Surrogate-model predictions

compound & method & remark & work of separation [J/m²] \\
\hline
F4̄3m BeTe (110)/P3₁21 BeF₂ (101̄1) & surrogate r2SCAN+rVV10 & - & 0.44 \\
I4/mmm Bi₂O₂Te (101)/Pmn2₁ Cu₂CdSiSe₄ (010) & surrogate r2SCAN+rVV10 & - & 0.37 \\
Pnma Cr₃C (011)/Cmcm SrSn (111) & surrogate r2SCAN+rVV10 & - & 2.39 \\
F-43m ScAuSn(100) on P21/c TaON(11-1) & surrogate r2SCAN+rVV10 & - & 1.46 \\
Pm-3m Cu3Au(111) on R-3m Sr3P2O8(0001) & surrogate r2SCAN+rVV10 & this method failed a lab check: work of separation & 0.6 \\
P6̄m2 TaN (101̄0)/Fm3̄m Al (110) & surrogate r2SCAN+rVV10 & - & 2.15 \\
P6/mmm AlB₂ (101̄1)/Cmcm NbB (111) & surrogate r2SCAN+rVV10 & - & 3.79 \\
Pnma Ba3GeO(010) on P63mc MgTe(11-20) & surrogate r2SCAN+rVV10 & - & 0.87 \\
Fm-3m SrO(100) on Fm-3m MgSe(100) & surrogate r2SCAN+rVV10 & - & 0.47 \\
Pm3̄m Ti₃AlC (110)/Pm3̄m KMgH₃ (100) & surrogate r2SCAN+rVV10 & this method failed a lab check: work of separation & 0.96 \\
Pmmn Cu3Al(100) on Pnma BaCO3(100) & surrogate r2SCAN+rVV10 & this method failed a lab check: work of separation & 0.68 \\
P6₃/mmc InSe (0001)/Pnma BaCu₂S₂ (101) & surrogate r2SCAN+rVV10 & - & 0.39 \\
Pm3̄m TbHg (111)/R3̄m MoB₂ (101̄4) & surrogate r2SCAN+rVV10 & - & 2.8 \\
Pbcn FeAl₃Si₂ (100)/Fd3̄m NdMg₂ (100) & surrogate r2SCAN+rVV10 & - & 2.26 \\
Pnma NaMgF₃ (010)/Fm3̄m AgCl (100) & surrogate r2SCAN+rVV10 & - & 0.73 \\
Pnma Co₂Si (001)/Fd3̄m MgRh₂O₄ (110) & surrogate r2SCAN+rVV10 & this method failed a lab check: work of separation & 3.33 \\
P4/nmm LaSF(101) on F-43m GaP(110) & surrogate r2SCAN+rVV10 & - & 0.83 \\
Pmmn Ag₃Sn (001)/P3̄1m CaSb₂O₆ (112̄0) & surrogate r2SCAN+rVV10 & this method failed a lab check: work of separation & 1.12 \\
Pm3̄m SrMg (100)/C2/m CuAl (001) & surrogate r2SCAN+rVV10 & - & 2.31 \\
Ir (001)/MoB (112) & surrogate r2SCAN+rVV10 & this method has passed no lab check, and failed one on pairs that react & 5.31 \\
P3̄1c Ti₆O (101̄0)/I4₁/amd CaCrO₄ (110) & surrogate r2SCAN+rVV10 & this method failed a lab check: work of separation & 3.26 \\
Cmcm TiSi₂ (010)/Fm3̄m RbCl (100) & surrogate r2SCAN+rVV10 & this method failed a lab check: work of separation & 0.31 \\
Im-3m Cs(110) on Fm-3m Ag(110) & surrogate r2SCAN+rVV10 & - & 0.8 \\
P4/nmm PbClF (001)/P4/nmm SrHCl (001) & surrogate r2SCAN+rVV10 & - & 0.59 \\
P6₃/mmc Ru (0001)/Fm3̄m Na₂Se (111) & surrogate r2SCAN+rVV10 & this method failed a lab check: work of separation & 0.76 \\
P63/mmc Be(0001) on R32 Ni3S2(10-11) & surrogate r2SCAN+rVV10 & - & 1.65 \\
Fm3̄m Ir (100)/Fd3̄m ZnCr₂O₄ (100) & surrogate r2SCAN+rVV10 & this method failed a lab check: work of separation & 2.52 \\
Fm3̄m Co₂FeAl (110)/F4̄3m SiGe (110) & surrogate r2SCAN+rVV10 & this method failed a lab check: work of separation & 3.19 \\
Pnma CoB(210) on P-3m1 Ce2N2Se(01-11) & surrogate r2SCAN+rVV10 & this method failed a lab check: work of separation & 1.94 \\
P3̄m1 Nd₂O₂Se (0001)/I4/mmm Bi₂O₂Se (112) & surrogate r2SCAN+rVV10 & - & 0.76 \\
Pm-3m RuAl(100) on Cmcm ScGe(001) & surrogate r2SCAN+rVV10 & - & 4.7 \\
P4₂/mnm SnO₂ (100)/P4₂/ncm AuBr (001) & surrogate r2SCAN+rVV10 & - & 0.23 \\